Q: What does ML-HSE06 + SOC give for GaAs0.6875Sb0.3125/In0.375Ga0.625P on GaAs(001) (remark: this method failed a lab check)?
A: The valence band offset Ev(GaAs0.6875Sb0.3125) − Ev(In0.375Ga0.625P) is 0.91 eV.

Task: estimate the ML model of a dielectric-dependent hybrid + SOC result for SrSnO3/PbHf0.75Ti0.25O3 on CaTiO3(001) (remark: this method failed a lab check).
Answer: valence band offset Ev(SrSnO3) − Ev(PbHf0.75Ti0.25O3) -1.81 eV

Task: estimate the ML-HSE06 result for triclinic W2Bi7YTe2O24 [#1].
Answer: predicted Eg 3.38 eV

Task: estimate the ML-r²SCAN result for Na5WO6 [I4/mmm].
Answer: free-carrier plasma frequency 0.74 eV

Q: What does ML-r²SCAN give for Cr in Rh at 700 K?
A: The free energy of grain boundary segregation is -0.11 eV.

Q: What does ML-r2SCAN+rVV10 give for P42/nmc HfO2(101) on P2/c MgWO4(010) (remark: this method failed a lab check)?
A: The W_sep is 1.27 J/m^2.

Q: What does ML-r2SCAN+rVV10 give for a-Si:H (23 at.% H, density 2.014 g/cm³) (remark: a learned potential made the glass)?
A: The modulus of elasticity is 78 GPa.

Q: What does ML-r²SCAN give for the BAs (001)/K interface?
A: The interfacial energy γ is -0.30 J/m^2.